Formula; Method; Remark; Work of separation W_sep [J/m2]
Ca(111) on a B-terminated Ta2B(001) (CuAl2 type) substrate; ML-r²SCAN+rVV10; this method failed a lab check; 2.34
V(110) on a Zr-terminated SrZrO3(010) (orthorhombic perovskite type) substrate; ML-r²SCAN+rVV10; this method failed a lab check; 2.11
Y(0001) on a Mo2C(110) (ζ-Fe2N type) substrate; ML-r²SCAN+rVV10; this method failed a lab check; 3.69
Ag(001) on an AlN(11−20) (wurtzite type) substrate; ML-r²SCAN+rVV10; this method failed a lab check; 1.20